Estimated by a model fitted to DFT

c-Si, defect pair of a substitutional magnesium dopant and a vanadium interstitial defect / ML-estimated HSE06 hybrid DFT / complex binding energy (> 0 is attractive) for Mg(Si)′′ + vanadiumᵢ• -> (Mg(Si)-vanadiumᵢ)′ 1.47 eV
m-ZrO₂, defect pair of a hafnium substitutional on zirconium and a tin substitutional on zirconium / surrogate HSE06 hybrid DFT / complex binding energy (> 0 is attractive) for Hf(Zr)× + Sn(Zr)′′ -> (Hf(Zr)-Sn(Zr))′′ 0.01 eV
wurtzite AlN in P63mc, Li on Al's site next to W on Al's site / ML-estimated HSE06 hybrid DFT / complex binding energy (> 0 is attractive) for neutral pair from neutral constituents 5.78 eV
4H-SiC, defect pair of a nickel interstitial defect and an oxygen interstitial defect / surrogate HSE06 hybrid DFT / complex binding energy (> 0 is attractive) for Niᵢ• + Oᵢ× -> (Niᵢ-Oᵢ)• 1.15 eV
monoclinic HfO₂ in No. 14, defect pair of a tungsten substitutional on hafnium and a copper interstitial defect / ML-predicted HSE06 hybrid DFT / complex binding energy (> 0 is attractive) for W(Hf)′ + Cuᵢ′ -> (W(Hf)-Cuᵢ)′′ 0.69 eV
corundum (Al₂O₃), defect pair of a barium substitutional on aluminum and a beryllium substitutional on aluminum / ML-HSE06 hybrid DFT / complex binding energy (> 0 is attractive) for Ba(Al)• + Be(Al)• -> (Ba(Al)-Be(Al))•• 1.69 eV
hafnon (HfSiO₄), defect pair of a carbon substitutional on oxygen and an indium substitutional on silicon / ML-predicted HSE06 hybrid DFT / complex binding energy (> 0 is attractive) for C(O)•• + In(Si)′ -> (C(O)-In(Si))• 2.26 eV
hexagonal BN, defect pair of a boron vacancy defect and a vanadium interstitial defect / ML-predicted HSE06 hybrid DFT / complex binding energy (> 0 is attractive) for Vac(B)′′ + vanadiumᵢ• -> (Vac(B)-vanadiumᵢ)′ 6.62 eV
2H-WSe2 in P63/mmc, Sr on W's site next to Ta on W's site / ML-estimated HSE06 hybrid DFT / complex binding energy (> 0 is attractive) for Sr(W)• + Ta(W)′ -> (Sr(W)-Ta(W))× 0.66 eV
HfZrO₄ in No. 7, defect pair of an arsenic substitutional on oxygen and an indium substitutional on zirconium, ordered arrangement of the alloy atoms / ML-HSE06 hybrid DFT / complex binding energy (> 0 is attractive) for As(O)′ + In(Zr)′ -> (As(O)-In(Zr))′′ 0.13 eV
α-SnO, defect pair of a tungsten substitutional on tin and a hydrogen interstitial defect / ML-HSE06 hybrid DFT / complex binding energy (> 0 is attractive) for W(Sn)× + Hᵢ• -> (W(Sn)-Hᵢ)• 0.31 eV
zinc-blende InP in No. 216, defect pair of a boron substitutional on indium and a gallium substitutional on phosphorus / estimated HSE06 hybrid DFT / complex binding energy (> 0 is attractive) for B(In)× + Ga(P)′ -> (B(In)-Ga(P))′ 0.53 eV
InGaZnO4 in P2/m, Ca on In's site next to Si on Zn's site, an ordered alloy / estimated HSE06 hybrid DFT / complex binding energy (> 0 is attractive) for p-type limit, E_F = E_v 0.15 eV
C in No. 227, defect pair of a substitutional arsenic dopant and a chlorine interstitial defect / surrogate HSE06 hybrid DFT / complex binding energy (> 0 is attractive) for neutral pair from neutral constituents 2.28 eV
hexagonal La2O3 in P-3m1, As on O's site next to S on O's site / estimated HSE06 hybrid DFT / complex binding energy (> 0 is attractive) for As(O)′ + S(O)′ -> (As(O)-S(O))′′ 0.41 eV
α-quartz SiO₂, defect pair of a potassium interstitial defect and a sodium interstitial defect / estimated HSE06 hybrid DFT / complex binding energy (> 0 is attractive) for E_F = E_v + E_g/2 -0.96 eV
anatase (TiO₂), defect pair of a barium substitutional on titanium and a lithium interstitial defect / ML-estimated HSE06 hybrid DFT / complex binding energy (> 0 is attractive) for Ba(Ti)× + Liᵢ• -> (Ba(Ti)-Liᵢ)• 0.21 eV
bixbyite In₂O₃, defect pair of a boron substitutional on indium and a scandium substitutional on indium / ML-estimated HSE06 hybrid DFT / complex binding energy (> 0 is attractive) for B(In)× + Sc(In)× -> (B(In)-Sc(In))× 0.11 eV
fluorite CaF₂, defect pair of a lithium substitutional on calcium and an oxygen substitutional on fluorine / ML-predicted HSE06 hybrid DFT / complex binding energy (> 0 is attractive) for Li(Ca)× + O(F)• -> (Li(Ca)-O(F))• 1.59 eV
tetragonal SrTiO₃ in No. 140, defect pair of an iron substitutional on titanium and a copper interstitial defect / ML-HSE06 hybrid DFT / complex binding energy (> 0 is attractive) for Fe(Ti)• + Cuᵢ••• -> (Fe(Ti)-Cuᵢ)•••• 0.12 eV
alpha-GaN, defect pair of a lutetium substitutional on gallium and a nitrogen vacancy defect / estimated HSE06 hybrid DFT / complex binding energy (> 0 is attractive) for Lu(Ga)× + Vac(N)•• -> (Lu(Ga)-Vac(N))•• 0.45 eV
CuAu-I ordered InGaAs₂, defect pair of a germanium substitutional on gallium and a lutetium substitutional on indium, ordered arrangement of the alloy atoms / ML-HSE06 hybrid DFT / complex binding energy (> 0 is attractive) for Ge(Ga)• + Lu(In)× -> (Ge(Ga)-Lu(In))• -0.02 eV
β-Ga₂O₃ in No. 12, defect pair of a chlorine substitutional on oxygen and a tungsten substitutional on gallium / estimated HSE06 hybrid DFT / complex binding energy (> 0 is attractive) for Fermi level at the host's own trapped hole's level -1.38 eV
2H-MoS2 in P63/mmc, Ta on Mo's site next to Y on Mo's site / ML-estimated HSE06 hybrid DFT / complex binding energy (> 0 is attractive) for Ta(Mo)′ + Y(Mo)′′ -> (Ta(Mo)-Y(Mo))′′′ -0.87 eV